Estimated by a model fitted to DFT

| formula | functional | remark | work of separation [J/m²] |
|---|---|---|---|
| C40 TaGe2(10-10)/cementite-type Cr3C(001) | ML-predicted r2SCAN+rVV10 | - | 4.79 |
| orthorhombic SnS(100)/rhombohedral KTbS2(10-14) | ML-predicted r2SCAN+rVV10 | - | 0.5 |
| trigonal CaMg2Sb2(0001)/hexagonal PbI2(0001) | ML-predicted r2SCAN+rVV10 | - | 0.31 |
| cubic ZnSe2(110)/rhombohedral B6As(10-11) | ML-predicted r2SCAN+rVV10 | - | 2.17 |
| Zr(0001) on molybdenum disilicide-type WSi2(101) | ML-predicted r2SCAN+rVV10 | this method has passed no lab check, and failed one on pairs that react | 4.18 |
| cubic TaC(100)/rock-salt NdSb(100) | ML-predicted r2SCAN+rVV10 | - | 1.28 |
| fcc Ag(100)/tetragonal V5Si3(100) | ML-predicted r2SCAN+rVV10 | - | 2.66 |
| V(110) on TaN(11−20) (ε-TaN type) | ML-predicted r2SCAN+rVV10 | this method has passed no lab check, and failed one on pairs that react | 4.7 |
| orthorhombic RuP2(010)/loellingite FeAs2(010) | ML-predicted r2SCAN+rVV10 | - | 3.56 |
| Pm-3m YPt3(110) on R-3m LaSb5O12(10-14) | ML-predicted r2SCAN+rVV10 | this method failed a lab check: work of separation | 2.43 |
| tetragonal PbTiO3(100)/rhombohedral Bi2Te2Se(0001) | ML-predicted r2SCAN+rVV10 | - | 0.38 |
| cubic LaMg(110)/cubic BaSe(100) | ML-predicted r2SCAN+rVV10 | this method failed a lab check: work of separation | 0.63 |
| tetragonal FePt(001)/cubic In2O3(100) | ML-predicted r2SCAN+rVV10 | this method failed a lab check: work of separation | 1.61 |
| CaCu5-type ThIr5(10-10)/cubic TiN(100) | ML-predicted r2SCAN+rVV10 | - | 2.47 |
| P6/mmm MgB2(10-11) on P-3m1 MgAl2C2(0001) | ML-predicted r2SCAN+rVV10 | this method failed a lab check: work of separation | 1.84 |
| bcc Na(110)/cubic K2Se(111) | ML-predicted r2SCAN+rVV10 | this method failed a lab check: work of separation | 0.18 |
| cubic CoSi(110)/fcc Pt(111) | ML-predicted r2SCAN+rVV10 | - | 4.09 |
| body-centered tetragonal In(110)/monoclinic BiS2(10-1) | ML-predicted r2SCAN+rVV10 | this method failed a lab check: work of separation | 0.81 |
| Pm-3m KTaO3(110) on Pm-3m CsPbCl3(110) | ML-predicted r2SCAN+rVV10 | - | 0.7 |
| monoclinic Nb2Se3(10-1)/tetragonal Y2BiO2(103) | ML-predicted r2SCAN+rVV10 | - | 0.79 |
| CuPd(110) on rock salt-type KCl(001) | ML-predicted r2SCAN+rVV10 | this method failed a lab check: a work of adhesion's change between two substrates | 0.54 |
| Sc(0001) on SiO2(101) (α-cristobalite type) | ML-predicted r2SCAN+rVV10 | this method failed a lab check: a work of adhesion's change between two substrates | 1.57 |
| Fe(110) on scheelite-type SrMoO4(001) | ML-predicted r2SCAN+rVV10 | this method failed a lab check: a work of adhesion's change between two substrates | 1.18 |
| cubic HoTe(100)/cubic ScF3(110) | ML-predicted r2SCAN+rVV10 | this method failed a lab check: work of separation | 0.78 |